Ba3Hf3Mg3Sr4 [#139] by ML-DFT (r2SCAN) -> density of states at the Fermi level 0.86 per eV per atom
CuP2Ra2 [#12] by ML-DFT (r2SCAN) -> density of states at the Fermi level 0.0305 per eV per atom